Estimates, from a fitted model

Columns: ML-estimated band gap [eV]; ML-estimated static dielectric constant ε_s
Ba2HoVS6 1.02 19
MgAg2SnSe4 1.53 9
SmZnAsC0.1O0.9 1.74 24
MoO1.5Te0.5 1.07 17
Zn0.97Cd0.03Te 2.24 10
Ag3OTe3S 0.95 18
Ba6Er2Ti3.95Pd0.05O17 3.30 36
PbTe0.9Se0.1 0.26 380
Cs2Sc2SeS3 2.78 13
Cd0.32Ca0.68S 3.33 13
LiGa0.75Al0.25O2 5.76 7.5
Yb3YB4SO11 3.42 12
AgCu3TiSe4 1.31 10
GaMgN3Si (No. 186) 4.68 10
Y2MgReO6 1.59 16
TlSbSe3 1.07 44